{"compound": "NaLi₃SiO₄", "space_group": "I4₁/a, tetragonal", "method": "ML-r2SCAN", "average lattice thermal conductivity κ_L at 300 K without isotope scattering (Boltzmann transport equation, r2SCAN) [W/m-K]": 3.2}